Surrogate-model predictions

Crystal	Symmetry	System	Functional	Remark	Result
bixbyite indium sesquioxide	-	(F(O) + Fe(i)) complex	surrogate HSE06	shallow levels aren't counted	transition level above valence band (+2/+1) 2.04 eV
α-gallium(III) nitride	-	(O(N) + Cu(i)) complex	estimated HSE06	shallow levels aren't counted	transition level above valence band (+2/0) 2.37 eV
sapphire (aluminium oxide)	-	(Fe(Al) + Sb(Al)) complex	ML-HSE06	shallow levels aren't counted	transition level above valence band (-2/-3) 7.22 eV
α-quartz GeO2	P3121	Cd on Ge's site next to Y on Ge's site	ML-predicted HSE06	shallow levels aren't counted	transition level above valence band (0/-1) 2.19 eV
α-quartz silicon dioxide	P3221	(Cu(Si) + Na(i)) complex	surrogate HSE06	shallow levels aren't counted	transition level above valence band (0/-1) 2.34 eV
cuprite (dicopper oxide)	-	(Na(Cu) + Ta(Cu)) complex	ML-estimated HSE06	shallow levels aren't counted	transition level above valence band (+2/+1) 1.3 eV
rutile stannic oxide	-	(Al(Sn) + C(O)) complex	ML-HSE06	shallow levels aren't counted	transition level above valence band (+5/+3) 1.67 eV
diamond (carbon)	-	(Sn(C) + Cr(i)) complex	estimated HSE06	shallow levels aren't counted	transition level above valence band (0/-1) 4.54 eV
2H-aluminium nitride	-	(La(Al) + Mn(Al)) complex	ML-predicted HSE06	shallow levels aren't counted	transition level above valence band (+2/+1) 0.68 eV
monoclinic ZrO2	P21/c	W on Zr's site next to interstitial F	ML-predicted HSE06	shallow levels aren't counted	transition level above valence band (+1/0) 3.15 eV
zinc blende ZnS	F-43m	(Be(Zn) + K(i)) complex	ML-predicted HSE06	shallow levels aren't counted	transition level above valence band (+1/-1) 3.19 eV
indium gallium zinc oxide	P2/m	(Hf(In) + Re(Zn)) complex, chemically ordered alloy	estimated HSE06	shallow levels aren't counted	transition level above valence band (+5/+4) 0.7 eV
4H-carborundum	P63mc	(Cd(Si) + Mn(i)) complex	ML-predicted HSE06	shallow levels aren't counted	transition level above valence band (0/-1) 1.98 eV
HfO2	Pca21	vacancy of Hf next to interstitial Cu	ML-predicted HSE06	shallow levels aren't counted	transition level above valence band (+1/0) 1.39 eV
beta-trisilicon tetranitride	-	(Fe(Si) + Fe(Si)) complex	estimated HSE06	shallow levels aren't counted	transition level above valence band (-1/-2) 1.8 eV
hafnium orthosilicate	I41/amd	(C(Hf) + W(Si)) complex	ML-estimated HSE06	shallow levels aren't counted	transition level above valence band (-4/-5) 7 eV
A-type lanthanum(III) oxide	-	(C(La) + Mn(i)) complex	ML-HSE06	shallow levels aren't counted	transition level above valence band (+2/+1) 3.57 eV
diamond-cubic Ge	Fd-3m	Bi on Ge's site next to Pd on Ge's site	ML-estimated HSE06	shallow levels aren't counted	transition level above valence band (+1/0) 0.15 eV
h-boron nitride	P63/mmc	(Ge(B) + Cr(i)) complex	ML-estimated HSE06	shallow levels aren't counted	transition level above valence band (0/-1) 4.95 eV
diamond cubic elemental silicon	Fd-3m	(Pd(Si) + F(i)) complex	estimated HSE06	shallow levels aren't counted	transition level above valence band (+1/0) 0.62 eV
rock salt magnesia	-	(O(Mg) + Cr(i)) complex	ML-predicted HSE06	shallow levels aren't counted	transition level above valence band (+2/+1) 2.84 eV
zinc blende gallium(III) arsenide	-	(F(As) + Ga(As)) complex	ML-estimated HSE06	shallow levels aren't counted	transition level above valence band (+2/+1) 0.03 eV
wurtzite ZnO	P63mc	C on O's site next to interstitial Li	ML-HSE06	shallow levels aren't counted	transition level above valence band (+5/+3) 0.07 eV
rutile titania	-	(Ge(Ti) + F(i)) complex	ML-HSE06	shallow levels aren't counted	transition level above valence band (+1/0) 0.46 eV